Surrogate-model predictions

a LaZn5 (10-10)/Sr2Sn (001) junction was studied in surrogate r²SCAN+rVV10 (remark: this method failed a lab check: work of separation), where its work of separation equals 1.52 J/m^2. a Cu2CdGeSe4 (001)/BaMg2Sb2 (0001) junction was studied in surrogate r²SCAN+rVV10, where its work of separation equals 0.72 J/m^2. a Cu3Au (110)/MgSc2S4 (110) junction was studied in surrogate r²SCAN+rVV10 (remark: this method failed a lab check: work of separation), where its work of separation equals 1.31 J/m^2. Within surrogate r²SCAN+rVV10, a TaN (10-11) (P-6m2)/MnIr (110) junction is found to have a work of separation of 4.6 J/m^2. a Ta2Si (101)/bcc W (111) junction was studied in surrogate r²SCAN+rVV10, where its work of separation equals 5.13 J/m^2. Within surrogate r²SCAN+rVV10, a CoGe (100)/CuAl (11-2) junction is found to have a work of separation of 3.15 J/m^2. Within surrogate r²SCAN+rVV10, an Ag (100)/Sr3P4 (100) junction (remark: this method failed a lab check: work of separation) is found to have a work of separation of 1.27 J/m^2. Within surrogate r²SCAN+rVV10, Fm-3m BaF2(111) on I41/amd BaCu2O2(100) is found to have a work of separation of 0.56 J/m^2. Fd-3m YRh2(110) on Im-3m Cs(110) was studied in surrogate r²SCAN+rVV10, where its work of separation equals 1.03 J/m^2. a LaGa2 (10-12)/NiSb (10-11) junction was studied in surrogate r²SCAN+rVV10, where its work of separation equals 2.34 J/m^2. Fm-3m Cs2TeBr6(100) on I4/mmm Sr2ZnN2(001) was studied in surrogate r²SCAN+rVV10, where its work of separation equals 0.24 J/m^2. Within surrogate r²SCAN+rVV10, I4/mcm Ir3Si(110) on Fm-3m Pt(111) is found to have a work of separation of 4.56 J/m^2. Within surrogate r²SCAN+rVV10, an YB12 (111)/Cu (100) junction is found to have a work of separation of 3.86 J/m^2. Within surrogate r²SCAN+rVV10, a tetragonal GeO2 (110)/BaHI (001) junction is found to have a work of separation of 0.31 J/m^2. Pm-3m BaSnO3(110) on Pnma Sb2Se3(100) was studied in surrogate r²SCAN+rVV10, where its work of separation equals 0.7 J/m^2. a TiTe2 (0001)/LaSb (100) junction was studied in surrogate r²SCAN+rVV10, where its work of separation equals 0.61 J/m^2. a ZrPtGe (100)/NaYS2 (10-14) junction was studied in surrogate r²SCAN+rVV10 (remark: this method failed a lab check: work of separation), where its work of separation equals 1.75 J/m^2. a Cr (110) coating on Ni2B (101) (CuAl2 type) was studied in surrogate r²SCAN+rVV10 (remark: this method has passed no lab check, and failed one on pairs that react), where its work of separation equals 4.58 J/m^2. Pnma MoGe2(100) on Pbam Y4C5(010) was studied in surrogate r²SCAN+rVV10, where its work of separation equals 2.21 J/m^2. a Cr5B3 (112)/Cu2HgSiS4 (010) junction was studied in surrogate r²SCAN+rVV10 (remark: this method failed a lab check: work of separation), where its work of separation equals 2.38 J/m^2. CuZn(110) on Ta2O5(100) (B-type pentoxide structure) was studied in surrogate r²SCAN+rVV10 (remark: this method failed a lab check: a work of adhesion's change between two substrates), where its work of separation equals 0.75 J/m^2. a PtTe (0001)/YPd3 (100) junction was studied in surrogate r²SCAN+rVV10, where its work of separation equals 1.91 J/m^2. Within surrogate r²SCAN+rVV10, a Cu3Au (111) coating on NbC (110) (rock salt type) (remark: this method has passed no lab check, and failed one on pairs that react) is found to have a work of separation of 3.34 J/m^2. Within surrogate r²SCAN+rVV10, a KI (110)/c-BN (110) junction is found to have a work of separation of 0.28 J/m^2. Within surrogate r²SCAN+rVV10, an InN (10-10)/NaN3 (01-12) junction is found to have a work of separation of 0.97 J/m^2. Within surrogate r²SCAN+rVV10, a Hf5Si3 (10-10)/ScB12 (100) junction is found to have a work of separation of 4.62 J/m^2. a MnF2 (100)/XeF4 (10-2) junction was studied in surrogate r²SCAN+rVV10, where its work of separation equals 0.79 J/m^2. Within surrogate r²SCAN+rVV10, a bcc W (100)/SnO2 (100) junction (remark: this method failed a lab check: work of separation) is found to have a work of separation of 3.88 J/m^2. a BeO (0001)A/K2Se (111) junction was studied in surrogate r²SCAN+rVV10, where its work of separation equals 0.88 J/m^2. Within surrogate r²SCAN+rVV10, a CrB (021)/In2Ge2O7 (110) junction (remark: this method failed a lab check: work of separation) is found to have a work of separation of 3.04 J/m^2. Within surrogate r²SCAN+rVV10, P63/mmc Re(0001) on Fm-3m Fe3Al(100) is found to have a work of separation of 4.78 J/m^2. a CoSn2 (101)/K2Pt (110) junction was studied in surrogate r²SCAN+rVV10 (remark: this method failed a lab check: work of separation), where its work of separation equals 1.23 J/m^2.